At the ML-DFT-r2SCAN level, CoNi2Pt4Pd (P4mm) shows a formation energy of -0.1 eV per atom.
At the ML-DFT-PBEsol level, CoNiGe4 (P4/mmm) shows a modulus of rigidity of 51 GPa.